Machine-learning estimates, not calculations

[ML-r2SCAN] W, migration of the S_W–V_W pair: migration barrier = 1.87 eV